| Compound | Symmetry | Case | Method | Result |
|---|---|---|---|---|
| HgCo$_3$Se$_4$ | P$\bar{4}$3m, No. 215 | - | ML-DFT-r2SCAN | pressure derivative of the band gap -31 meV/GPa |
| In$_{20}$H$_{28}$O$_4$ | P$\bar{1}$, No. 2 | - | ML-r2SCAN + SOC | r2SCAN E$_g$ w/ SOC 1.21 eV |
| Ba3Sr2Li5P2N3 | Pnma | - | ML-DFT-r2SCAN | width of the largest phonon bandgap 7 1/cm |
| MnReO$_4$H | Pnma, No. 62 | at 300 K | ML-r2SCAN+rVV10 | κ$_L$ along c 2.66 W/mK |